A fitted model's guesses for known or invented materials (not simulated directly).

IrK4Rh3S8 in R-3m, titanium incorporated on the iridium sublattice (Ti_Ir) by ML-HSE (remark: further charges may be stable) → transition level above valence band (+1/0) 1.00 eV